Estimates, from a fitted model

# ML-estimated high-frequency dielectric constant; ML-estimated highest optical phonon frequency [THz]; ML-estimated Young's modulus [GPa]; ML-estimated linear thermal expansion coefficient [10⁻⁶/K]
TbLaO3 4.22 17.7 172 9.6
orthorhombic ZrO0.5Te1.5 (Pca21) 10.9 13.7 60 12.4
orthorhombic Ni2BaO3 (Pmmn) 4.59 18.5 110 12.7
Tl0.7Rb0.3F 3.32 8.12 24.6 31.0
orthorhombic MoSr3Cl2O5 (Cmcm) 3.17 26.8 61 16.2
Hg0.2Ca0.8F2 2.14 11.9 93 19.5
GeC 7.3 23.1 368 3.4
Al0.12Ga0.38In0.5As0.75P0.25 10.2 11.7 90 6.2